{"formula": "tetragonal AlInP2(112) [zincblende (110)]/tetragonal CuInSe2(110) stack", "xc": "ML-r2SCAN+rVV10", "remark": "this method failed a lab check", "work of separation [J/m²]": 1.55}
{"formula": "cubic ZnSe(110)/orthorhombic Pd3S(001) stack", "xc": "ML-r2SCAN+rVV10", "remark": "this method failed a lab check", "work of separation [J/m²]": 1.34}
{"formula": "cubic ScAl3(110)/fluorite-type NiSi2(111) stack", "xc": "ML-r2SCAN+rVV10", "remark": "this method failed a lab check", "work of separation [J/m²]": 2.31}
{"formula": "Pm-3m BaNbO3(100) on Pnnm RuAs2(010)", "xc": "ML-r2SCAN+rVV10", "remark": "this method failed a lab check", "work of separation [J/m²]": 1.36}
{"formula": "trigonal SnSe2(0001)/rhombohedral NaErS2(0001) stack", "xc": "ML-r2SCAN+rVV10", "remark": "this method failed a lab check", "work of separation [J/m²]": 0.31}
{"formula": "cubic KBr(100)/tetragonal BaNb7O9(001) stack, coincidence cell 2", "xc": "ML-r2SCAN+rVV10", "remark": "this method failed a lab check", "work of separation [J/m²]": 0.53}
{"formula": "pyrochlore Bi2Ru2O7(111)/hexagonal Ca(0001) stack", "xc": "ML-r2SCAN+rVV10", "remark": "this method failed a lab check", "work of separation [J/m²]": 3.78}
{"formula": "SiO2(100) (P41212)/orthorhombic ScAlN2(110) [wurtzite (10-10)] stack", "xc": "ML-r2SCAN+rVV10", "remark": "this method failed a lab check", "work of separation [J/m²]": 2.95}